Estimates, from a fitted model

Columns: ML-estimated highest Raman-active frequency [cm^-1]; ML-estimated formation enthalpy [eV/atom]
trigonal Na2Pt0.92Pd0.08C2 (P-3m1, #164) is 1847, -0.06
P2Ni3Se8 is 490, -0.28
Be3AsO4F3 is 1222, -2.7
Si3Se2 is 513, -0.33
SnGaSrF is 292, -1.8
Ca2TeSO7 is 1097, -2.3
Au3Cu6Pd2 is 221, -0.12
ErNbTe4 is 227, -0.9
Ca0.8Sr0.2CuO2 is 603, -2.0
Ir0.1Ru0.9O2 is 737, -1.1
In2Al5P7 is 446, -0.63
Gd0.91Eu0.09H3O3 is 3415, -2.1
AlRbH4 is 1845, -0.29
Ti5Sr4Ge4O22 is 895, -2.9
NaCdP is 247, -0.45
Ge3Ir2La2Pr3 is 221, -0.9
triclinic MnSrP2O7 (P-1, #2) is 1203, -2.8
Hf0.95Zr0.05Ir5Se8 is 265, -0.56
Cu0.9Cd0.1Te2Cl is 228, -0.35
K0.8In0.2I is 109, -1.4
PdTl2Br6 is 244, -0.65
Cl9O6Tl7 is 594, -0.9
Ba4ZnGe2As6 is 271, -0.9
NiNb2Sr3O9 is 836, -3.0